# Properties predicted by machine learning for possibly hypothetical materials

[ML-r2SCAN with hybrid band edges] film of a-Si0.8Zr0.2O2 on Ge (remark: a learned potential made the glass; this method failed a lab check): conduction band offset ΔE_c (positive if lower in the semiconductor) = 3.98 eV